compound & symmetry & system & theory & remark & result \\
\hline
TbGa$_{3}$Fe$_{4}$O$_{12}$ & Im$\bar{3}$ & - & ML-r2SCAN+U and PBEsol+U & - & static ε$_{r}$ 31 \\
MoAl$_{5}$/c-BN(001) & - & - & ML-r2SCAN with HSE06 band edges & this method failed a lab check & n-type SBH 2.9 eV \\
NaTmTe2 & Fd-3m & Na vacancy, in the growth that favours it most & ML-r2SCAN+rVV10 with HSE06 band edges & further charges may be stable & defect formation energy with E$_{F}$ halfway between the VBM and CBM 0.2 eV \\
NaCdP & P4/nmm & - & ML-DFT-r2SCAN & without LO-TO splitting & maximum zone-center phonon frequency (no LO-TO splitting) 260 cm-1 \\
YMgSn$_{2}$ (0 1 0) & Cmcm & - & ML-DFT-r2SCAN & - & specific surface energy 0.6 J m⁻² \\
Os(0001) on RhSi(001) (FeSi structure) & - & - & ML-r2SCAN+rVV10 & this method failed a lab check & ideal work of separation 4.1 J m⁻² \\
amorphous Si77Ta17La6 oxide & - & - & ML-DFT-r2SCAN & a learned potential made the glass & energy of formation -3.0 eV atom⁻¹ \\
Sb(0001)/zircon-structured HfSiO$_{4}$(100) stack & - & - & ML-r2SCAN+rVV10 with HSE06 band edges & - & n-type SBH 2.7 eV \\
CsKTl2C2O6 & C2/m & (40-1) slab & ML-r2SCAN+U & - & specific surface energy 0.2 J m⁻² \\
Tl2LiLaF6 & Fm-3m & - & ML-r2SCAN+U & - & bulk modulus B 52 GPa \\
Li$_{4}$Cd$_{2}$As$_{2}$S (12$\bar{3}$4) & P$\bar{3}$m1 & from the bulk band edges & ML-DFT-HSE06 & - & ionization potential (IP) 4.0 eV \\
SrCa3Te8S21O7 & P-1 & - & ML-DFT-r2SCAN & without LO-TO splitting & maximum zone-center phonon frequency (no LO-TO splitting) 934 cm-1 \\
SrPdTe & P$\bar{6}$m2 & migration of the strontium interstitial, path: the easiest & ML-r2SCAN on a learned potential's paths & - & migration energy 0.8 eV \\
film of Ba$_{2}$NF(10$\bar{1}$4) on ZnTe(100) & - & - & ML-r2SCAN+rVV10 with HSE06 band edges & - & VBO (film − the substrate) 0.1 eV \\
Ti$_{3}$PtC & Cmcm & - & ML-DFT-r2SCAN & - & enthalpy of formation -0.9 eV atom⁻¹ \\
Zn$_{2}$Mo$_{3}$O$_{8}$ & P6$_{3}$mc & - & ML-DFT-HSE06 & - & high-frequency dielectric constant 5.7 \\
In0.8125Al0.1875As/In0.375Al0.625As on InP(001) & - & - & ML-HSE06+SOC & this method failed a lab check & CBO (second layer − the first layer) 0.6 eV \\
Ag$_{3}$Sn/3C-SiC(100) & - & - & ML-DFT-r2SCAN & - & interfacial energy γ 1.8 J m⁻² \\
Fm-3m SrS(100) on I4/mmm Sr4As2O(001) & - & - & ML-r2SCAN+rVV10 with HSE06 band edges & - & VBO (film − the substrate) -1.6 eV \\
Sn$_{2}$SiO$_{6}$ & P$\bar{4}$2$_{1}$m & - & ML-DFT-r2SCAN & - & estimated E$_{gap}$ 2.3 eV \\
Dy2Co(SO4)2(TeO3)2 & P-1 & - & ML-DFT-HSE06 & - & high-frequency dielectric constant 3.2 \\
V$_{8}$CN & P$\bar{3}$m1 & - & ML-DFT-r2SCAN & - & bulk modulus B 223 GPa \\
Cd$_{0.4375}$Mg$_{0.5625}$S$_{0.25}$Se$_{0.75}$–InAs$_{1-x}$P$_{x}$ (x = 0.6875) heterointerface, (001) orientation, at the in-plane lattice constant of InP & - & - & ML-HSE06+SOC & this method failed a lab check & VBO (first layer − the second layer) -1.1 eV \\
Rh(111)/ML GaS contact & - & - & ML-r2SCAN+rVV10 & - & work per unit area to rigidly separate the interface 1.2 J m⁻² \\